Values estimated by a neural network for possibly hypothetical materials (not calculations).

Crystal; Space group; Case; Method; Remark; Result
Ba2SnS4; No. 139; V_Ba migration, ion charge: 2, path: the easiest; ML-r²SCAN+rVV10 on a learned potential's paths; -; migration barrier 1.0 eV
amorphous Mo55P32Ti9W4; -; -; ML-r2SCAN meta-GGA; a learned potential made the glass; dens. 8.2 g/cm^3
amorphous Al2O3-doped CaO (4.2 mol% Al2O3); -; -; ML-r2SCAN meta-GGA; a learned potential made the glass; total dielectric constant (electronic + ionic) 13
Ti3In2Ge2O12; No. 1; -; ML-HSE06 hybrid DFT; -; estimated electronic band gap 3.0 eV
ZrRbSiP; No. 129; (102)-oriented surface; ML-r2SCAN meta-GGA; -; surface energy γ 0.5 J/m^2
Ge3O4; No. 55; (110)-oriented surface, from the bulk band edges; ML-HSE06 hybrid DFT; -; ionization potential 5.5 eV
CsCdBeClF4; No. 160; -; ML-HSE06 hybrid DFT; -; formation energy -2.7 eV per atom
GdGe26Si26Sb; No. 160; -; ML-r²SCAN and r²SCAN+rVV10; -; high-frequency dielectric constant 14
MgNi2O4; No. 74; -; ML-r2SCAN meta-GGA; -; formation energy -1.6 eV per atom
AlAs0.1875P0.625Sb0.1875/InxAl1−xAs (x = 0.0625) heterojunction on AlAs0.5P0.5(001); -; -; ML-HSE06+SOC; this method failed a lab check; conduction band offset ΔEc (positive if lower in the first layer) 0.2 eV
Fe(OH)Br; No. 12; T = 300 K; ML-r²SCAN+U; -; κL (isotopically pure) 2.9 W/mK
Sc3Ti4Mn4AsO20; P2/m; -; ML-r²SCAN+U; -; estimated electronic band gap 1.1 eV
a-Al2O3–Bi3Tl interface; -; -; ML-r2SCAN meta-GGA; "a learned potential made the glass; this method failed a lab check"; eWF 4.1 eV
ZrMo2(100) on K2Se3(010); -; -; ML-r²SCAN+rVV10 with HSE06 band edges; this method failed a lab check; n-type Schottky barrier height 0.3 eV
LaTaFeCo3Ge2; No. 166; -; ML-r2SCAN meta-GGA; -; bulk modulus 134 GPa
amorphous Se49Te26Ge25; -; -; ML-r²SCAN+rVV10; a learned potential made the glass; formation energy per atom (E_form) -0.1 eV per atom
AgGaAlP5; P-3m1; -; ML-r²SCANh; -; total (electronic + ionic) dielectric constant 13
Ga; Fm-3m; dilute Mn solute; ML-r2SCAN meta-GGA; -; enthalpy of solution from the pure element -0.3 eV
Al3Sc(111) on top of HfO2(101) (tetragonal zirconia type); -; -; ML-r²SCAN+rVV10 with HSE06 band edges; -; n-type Schottky barrier height 1.9 eV
β-Al1.5In0.25Ga0.25O3/β-Al0.25In0.25Ga1.5O3 heterojunction on β-Al0.25In0.25Ga1.5O3(010); -; -; an ML model of a dielectric-dependent hybrid+SOC; this method failed a lab check; conduction band offset ΔEc (positive if lower in the first layer) -0.9 eV
a-HfO2–Ni3Y interface; -; -; ML-r2SCAN meta-GGA; "a learned potential made the glass; this method failed a lab check"; eWF 3.7 eV
Ag7O8(SO4); No. 216; -; ML-r2SCAN meta-GGA; -; intraband plasma frequency 1.6 eV
K0.5Na0.5Ta0.25Nb0.75O3/NaTaO3 on LSAT(001); -; -; an ML model of a dielectric-dependent hybrid+SOC; this method failed a lab check; valence band offset ΔEv (positive if lower in the second layer) 0.4 eV
a-ZrO2–MnCo interface; -; -; ML-r2SCAN meta-GGA; a learned potential made the glass; work of adhesion Wad for rigid separation 2.4 J/m^2
Sr2Pd6BAs; No. 166; -; ML-r2SCAN meta-GGA; -; intraband plasma frequency 2.5 eV
MgRh2Ir; No. 44; -; ML-r2SCAN meta-GGA; -; intraband plasma frequency 5.6 eV
β-Al1.25In0.25Ga0.5O3/β-AlInxGa1−xO3 (x = 0.5) heterojunction on β-Al0.5Ga1.5O3(−201); -; -; an ML model of a dielectric-dependent hybrid+SOC; this method failed a lab check; conduction band offset ΔEc (positive if lower in the first layer) -0.5 eV
TaSi2 on Ge(110); -; -; ML-r²SCAN with HSE06 band edges; this method failed a lab check; n-type Schottky barrier height 0.5 eV
Zn0.4375Cd0.5625S0.25Te0.75/In0.3125Ga0.6875As0.4375Sb0.5625 heterojunction on CdSe(001); -; -; ML-HSE06+SOC; this method failed a lab check; valence band offset ΔEv (positive if lower in the second layer) -0.6 eV
a-HfO2–largely disordered TiZr interface; -; -; ML-r2SCAN meta-GGA; a learned potential made the glass; work of adhesion Wad for rigid separation 4.3 J/m^2
amorphous As37Si20Se43; -; -; an ML model of a learned potential; -; dens. 3.6 g/cm^3
Ca2Pd6CuSi; No. 12; -; ML-r2SCAN meta-GGA; -; intraband plasma frequency 3.9 eV